Surrogate-model predictions

## LaRh2(100)/Pd7Se2(001)
ML-r2SCAN+rVV10 results
work of separation: 3.6 J/m²

## Nb(110) on top of bixbyite-structured In2O3(110)
ML-r2SCAN+rVV10 results
remark: this method failed a lab check: a work of adhesion's change between two substrates
work of separation: 3.3 J/m²

## Cu2SnTe3(010)/WP2(010)
ML-r2SCAN+rVV10 results
work of separation: 0.6 J/m²

## Ru7B3(11-20)/RuO2(110)
ML-r2SCAN+rVV10 results
work of separation: 2.9 J/m²

## Pt(111)/Cs2TeCl6(111)
ML-r2SCAN+rVV10 results
remark: this method failed a lab check: work of separation
work of separation: 0.5 J/m²

## Im-3m Ta(100) on Fm-3m Mg2Ge(110)
ML-r2SCAN+rVV10 results
remark: this method failed a lab check: work of separation
work of separation: 2.4 J/m²

## Fm-3m Co2MnAl(100) on Pnma Cr3C2(001)
ML-r2SCAN+rVV10 results
work of separation: 5.3 J/m²

## tetragonal MoO2(100)/TmMg(100)
ML-r2SCAN+rVV10 results
work of separation: 3.7 J/m²

## In(101) on top of TiSi(110)
ML-r2SCAN+rVV10 results
remark: this method has passed no lab check, and failed one on pairs that react
work of separation: 1.5 J/m²

## BaNbO3(110)/VTc(110)
ML-r2SCAN+rVV10 results
work of separation: 2.4 J/m²

## VP(10-10)/NiSb2(101)
ML-r2SCAN+rVV10 results
work of separation: 1.9 J/m²

## Pd(001) on top of CaTiO3(001)
ML-r2SCAN+rVV10 results
remark: this method failed a lab check: a work of adhesion's change between two substrates
work of separation: 1.2 J/m²

## fcc Co(111)/Ca2Si(100)
ML-r2SCAN+rVV10 results
remark: this method failed a lab check: work of separation
work of separation: 1.3 J/m²

## Pm-3m Ti3InN(100) on Cmcm V2B3(010)
ML-r2SCAN+rVV10 results
work of separation: 6.6 J/m²

## RhSi(110)/Pt2Si3(10-10)
ML-r2SCAN+rVV10 results
work of separation: 2.5 J/m²

## ZrSi2(010)/Mg(10-10)
ML-r2SCAN+rVV10 results
work of separation: 2.1 J/m²

## Y2C3(110)/hexagonal NbN(10-11)
ML-r2SCAN+rVV10 results
work of separation: 2.8 J/m²

## NbPd3(112)/ThN(100)
ML-r2SCAN+rVV10 results
work of separation: 2.7 J/m²

## R-3m AgScO2(01-12) on Fm-3m KCl(100)
ML-r2SCAN+rVV10 results
work of separation: 0.5 J/m²

## RbLaSe2(0001)/LiBr(100)
ML-r2SCAN+rVV10 results
work of separation: 0.2 J/m²

## Pnma MoO3(100) on P4/nmm LaOF(100)
ML-r2SCAN+rVV10 results
work of separation: 0.5 J/m²

## hexagonal NbN(10-10)/CuBS2(103)
ML-r2SCAN+rVV10 results
remark: this method failed a lab check: work of separation
work of separation: 0.7 J/m²

## LaPt2(110)/GdScO3(100)
ML-r2SCAN+rVV10 results
remark: this method failed a lab check: work of separation
work of separation: 1.9 J/m²

## BaCO3(001)/HfS2(0001)
ML-r2SCAN+rVV10 results
work of separation: 0.3 J/m²